Formula & Method & Remark & Interface separation energy [J/m^2] \\
\hline
TiAl-terminated antiperovskite-type Ti$_{3}$AlC(111) with a Rh(111) overlayer & ML-r2SCAN+rVV10 & this method failed a lab check & 6.06 \\
TaN(001) (rock salt type) with a Rh(111) overlayer & ML-r2SCAN+rVV10 & this method failed a lab check & 4.30 \\
B-terminated aluminium diboride-type MgB$_{2}$(10−14) with a Ni(001) overlayer & ML-r2SCAN+rVV10 & this method failed a lab check & 3.49 \\
rutile-type SnO$_{2}$(100) with a Mo(110) overlayer & ML-r2SCAN+rVV10 & this method failed a lab check & 3.60 \\
YB-terminated aluminium diboride-type YB$_{2}$(11−21) with a Sn(100) overlayer & ML-r2SCAN+rVV10 & this method failed a lab check & 1.87 \\
TaN(11−20) (ε-TaN type) with a Pd(111) overlayer & ML-r2SCAN+rVV10 & this method failed a lab check & 2.60 \\
Ag(111) on B-ended ScB2(11−21) (aluminium diboride structure) & ML-r2SCAN+rVV10 & this method failed a lab check & 2.49 \\
V-terminated A15-type V$_{3}$Si(001) with a Cd(0001) overlayer & ML-r2SCAN+rVV10 & this method failed a lab check & 2.27 \\
C(111) (diamond type) with a W(110) overlayer & ML-r2SCAN+rVV10 & this method failed a lab check & 2.99 \\
spinel-type ZnGa$_{2}$O$_{4}$(001) with an Au(111) overlayer & ML-r2SCAN+rVV10 & this method failed a lab check & 0.92 \\
Mo-terminated cubic perovskite-type SrMoO$_{3}$(001) with an Al(001) overlayer & ML-r2SCAN+rVV10 & this method failed a lab check & 2.02 \\
rutile-type ZnF$_{2}$(100) with a Mg(0001) overlayer & ML-r2SCAN+rVV10 & this method failed a lab check & 1.50 \\